compound; symmetry; case; method; remark; result
trigonal TmNaTe2; P3m1; -; ML-hybrid DFT (HSE06); 4f levels left out; predicted bandgap 1.95 eV
Be5Au on Ge(001); -; -; ML-r2SCAN with HSE06 band edges; this method failed a lab check; ΦBn 0.64 eV
cubic molybdenum (Mo); Im-3m; dilute solid solution of gallium; ML-DFT (r2SCAN); -; solution energy E_sol (elemental solute reference) -0.22 eV
tetragonal Sr2MnYO4; P4/mmm; -; ML-DFT (r2SCAN); -; low-frequency dielectric constant 21.8
Si0.651C0.256N0.093:H glass (57 at.% H, ρ = 2.086 g/cm³); -; -; ML-r2SCAN+rVV10; a learned potential made the glass; formation energy per atom -0.01 eV per atom
AlO(NO3); Pca21; -; ML-r2SCAN+rVV10; -; hole effective mass mh* 8.5 m0
MnAl7Fe8Cu16O32; R-3m; -; ML-r2SCAN+U; without LO-TO splitting; highest optical phonon frequency at Γ 786 1/cm
tetragonal Sr4CuO5; P42/mmc; -; ML-r2SCAN+U; -; E_f -2.60 eV per atom
Sn4As2Se; C2/m; -; ML-r2SCAN+rVV10; -; predicted bandgap 0.00 eV
orthorhombic Pb2SeS; Pnma; -; ML-hybrid DFT (HSE06); -; predicted bandgap 1.30 eV
monoclinic Lu2WO6; P2/c; H(i); ML-DD-RSH-CAM; further charges may be stable; (1+/0) thermodynamic transition level above the valence band edge 4.43 eV
AlSiTiON glass (26.2 at.% Al, 11.5 at.% Si, 3.3 at.% Ti, 39.6 at.% O and 19.5 at.% N); -; -; ML-DFT (r2SCAN); a learned potential made the glass; formation energy per atom -2.39 eV per atom